ML estimates for materials that may not exist (not first-principles results):

According to ML-DFT (r2SCAN), Ge9Si [Pbam] has a predicted bandgap energy of 0.53 eV.